A machine-learned model estimated all of the following values to approximate the stated functional; they are not calculations or measurements. Some random noise has been added.

Modelling an extra Zr atom between lattice sites at the junction of HfGe and Si(001) (remark: an idealized interface) with ML-estimated r2SCAN, one finds that the dopant segregation energy (best interface site relative to the semiconductor interior, negative if the interface is preferred) is -3.9 eV.
We consider an interstitial Co atom directly beside one F atom in place of a host P atom in InP, for which the ML-estimated HSE06 pair binding energy (energy of the isolated neutral defects minus that of the neutral pair) is about 1.5 eV.
The ML-estimated r2SCAN+rVV10 relaxed work of separation for the Mo(110)/NbB(010) (CrB structure) stack with 7.2e14 Cl atoms per square centimetre between the layers (remark: this method has passed no lab check, and failed one on pairs that react) is 0.6 J/m².
For In occupying one Ge site immediately neighbouring Te on the Ge sublattice in Ge (Fd-3m), the neutral-pair binding energy at the ML-estimated HSE06 level of theory is about 1.54 eV.
In ML-estimated HSE06, the neutral-pair binding energy associated with a defect pair in Si (Fd-3m) with W occupying one Si site next to the Na_i defect is about 1.72 eV.
Note that the ML-estimated r2SCAN interface segregation energy (referenced to the dopant inside the semiconductor, negative if the best interface site attracts it) for the Mg-on-Si substitution at an interface site in the AuZn (relaxed from COD 1510322)/Si(110) stack (remark: an idealized interface) is -2.5 eV.
What does ML-estimated r2SCAN give for the relaxed separation work (lower of the values for leaving the impurity on the film or on the substrate) of Ga(010) deposited over 5.9 atoms of O per square nanometre on wurtzite-type BeO(11-20) (remark: not checked against measurements)? 0.9 J/m2.
The ML-estimated HSE06 number for the neutral-pair binding energy of the Zn_i defect with Be on the B sublattice as its nearest neighbour in cubic BN is 7.3 eV.
